Estimates for ideal, clean interfaces

the Ag2BaS2(0001)/TlErS2(0001) interface was studied in ML-estimated r2SCAN+rVV10, where its ideal work of separation equals 0.4 J/m^2. Ce(001)/calcite-structured CaCO3(10−14) was studied in ML-estimated r2SCAN+rVV10 (remark: this method failed a lab check: a work of adhesion's change between two substrates), where its ideal work of separation equals 0.8 J/m^2.